Estimates for ideal, clean interfaces

Formula & Method & Remark & Work of separation [J/m²] \\
\hline
Pd$_{13}$Te$_{3}$ (111)/Mg$_{4}$Nb$_{2}$O$_{9}$ (0001) stack & estimated r²SCAN+rVV10 & this method failed a lab check: work of separation & 1.2 \\
VH$_{2}$ (111)/ScPd$_{3}$ (100) stack & estimated r²SCAN+rVV10 & - & 2.53 \\
P63/mmc Ti(10-11) on Fd-3m NdMg2(111) & estimated r²SCAN+rVV10 & - & 2.66 \\
LaPb$_{3}$ (100)/K (100) stack & estimated r²SCAN+rVV10 & - & 0.74 \\
Pm-3m SrZrO3(110) on Fd-3m Co3O4(110) & estimated r²SCAN+rVV10 & - & 2.57 \\
I4/mcm Mo2B(211) on I41/amd Mo2N(100) & estimated r²SCAN+rVV10 & - & 4.2 \\
TmIn$_{3}$ (100)/V$_{3}$S (110) stack & estimated r²SCAN+rVV10 & - & 2.41 \\
FeCo (110)/LaRh$_{2}$ (100) stack & estimated r²SCAN+rVV10 & - & 3.25 \\